Rough figures, taken from calculations and perturbed at random

approximate HSE06 gives the Fe<sub>Ga</sub>–Zn<sub>Ga</sub> center in GaN an association energy for Fe<sub>Ga</sub><sup>0</sup> + Zn<sub>Ga</sub><sup>0</sup> → (Fe<sub>Ga</sub>–Zn<sub>Ga</sub>)<sup>0</sup> (> 0 is attractive) of 0.7 eV. approximate HSE06 predicts that the Ca<sub>Ga</sub>–Li<sub>Ga</sub> center in β-Ga<sub>2</sub>O<sub>3</sub> [C2/m, No. 12] has an association energy for Ca<sub>Ga</sub><sup>1-</sup> + Li<sub>Ga</sub><sup>1-</sup> → (Ca<sub>Ga</sub>–Li<sub>Ga</sub>)<sup>2-</sup> (> 0 is attractive) of 0.24 eV.